Properties predicted by machine learning:

Q: What does ML-r2SCAN with HSE06 band edges give for the Cr_As defect in orthorhombic Ca₂BiO₂(AsO₄) (Cmc2₁, orthorhombic) (remark: further charges may be stable)?
A: The transition level above valence band (+1/0) is 2.03 eV.

Q: What does ML-HSE06 give for the Ba_Li defect in rhombohedral lithium rhodium oxide (LiRhO₂) (R3̄m, rhombohedral) (remark: further charges may be stable)?
A: The transition level above valence band (+1/0) is 2.84 eV.